Machine-learning estimates, not calculations

Within ML-r²SCAN+rVV10, cubic FeNi3(110) on an orthorhombic Sr3SiO(010) substrate (remark: this method failed a lab check: work of separation) is found to have a work of separation of 1.56 J/m^2.
Within ML-r²SCAN+rVV10, hexagonal Zr(10-11) on a hexagonal TiB2(10-12) substrate is found to have a work of separation of 5.48 J/m^2.
cubic MgAu(111) on a trigonal Ti2O(0001) substrate was studied in ML-r²SCAN+rVV10, where its work of separation equals 3.2 J/m^2.
Within ML-r²SCAN+rVV10, orthorhombic YSi(010) on a tetragonal Dy2O2Te(101) substrate (remark: this method failed a lab check: work of separation) is found to have a work of separation of 1.38 J/m^2.